Surrogate-model predictions

hexagonal PtSb(10$\bar{1}$1) on cubic Pd(110) was studied in ML-r²SCAN+rVV10, where its work of separation equals 3.32 J/m².

Within ML-r²SCAN+rVV10, orthorhombic RuB$_2$(100) on monoclinic MoO$_2$(10$\bar{1}$) is found to have a work of separation of 2.51 J/m².